Compound; Method; Remark; Electron barrier [eV]
Ni3Ge(111) on a PtS2(0001) substrate; ML-r2SCAN+rVV10 with HSE06 band edges; this method failed a lab check; 0.52
Sr(10-10) on a SrMg2Sb2(10-11) substrate; ML-r2SCAN+rVV10 with HSE06 band edges; this method failed a lab check; 0.21
BiTi8O7(010) on a TbN(100) substrate; ML-r2SCAN+rVV10 with HSE06 band edges; "this method failed a lab check; 4f levels left out"; -0.36
CuAu3(100) on an AgYTe2(001) substrate; ML-r2SCAN+rVV10 with HSE06 band edges; this method failed a lab check; 0.57
AlB2(0001) on a ZnAl2Se4(100) substrate; ML-r2SCAN+rVV10 with HSE06 band edges; this method failed a lab check; 1.56
Pd(110) on a FeSi(100) substrate; ML-r2SCAN+rVV10 with HSE06 band edges; this method failed a lab check; 0.79
MgPd(110) on an AgCl(110) substrate; ML-r2SCAN+rVV10 with HSE06 band edges; this method failed a lab check; 0.51
CoPt(001) on a Cu2MgSiSe4(110) substrate; ML-r2SCAN+rVV10 with HSE06 band edges; this method failed a lab check; 1.06